Machine-learning estimates, not calculations

| Compound | Case | Functional | Remark | Ε(-1/-2) measured down from the conduction band edge [eV] |
|---|---|---|---|---|
| rutile GeO2 | P_O substitutional defect and Ga substituting for Ge side by side | ML-predicted HSE06 | shallow levels aren't counted | 1 |